Within ML-r2SCAN+rVV10, 1T-TaSe2/ML germanium monosulfide is found to have an energy per unit area to separate the interface into unrelaxed slabs of 0.32 J/m^2.
Within ML-r2SCAN, amorphous Si68Y20Al12 oxynitride with 33% N (remark: a learned potential made the glass) is found to have an ε(0) of 8.9.
Within ML-r2SCAN, a neutral Sc vacancy defect (Vac_Sc) in Al2Pd3Sc [P4/mmm, no. 123] (Sc-rich) is found to have a defect formation energy of 2.06 eV.
C7H24NNaO5S2 [P-1, no. 2] was studied in ML-r2SCAN+rVV10, where its electron effective mass equals 2.63 m0.
the Ti3Ga/aluminum nitride (0001) contact was studied in ML-r2SCAN, where its interface energy E_int equals 1.03 J/m^2.
Within ML-r2SCAN, amorphous As65Y28Mg7 oxide (remark: a learned potential made the glass) is found to have a per-atom formation energy of -2.46 eV atom⁻¹.
ruthenium aluminide (110) deposited on TiO2-terminated cubic perovskite-type strontium titanate (001) was studied in ML-r2SCAN+rVV10 with HSE06 band edges, where its Ec − EF at the interface equals 0.33 eV.
Within ML-GW (G0W0 from r2SCAN), BaP2 [P21/m, no. 11] is found to have an estimated E_gap of 1.01 eV.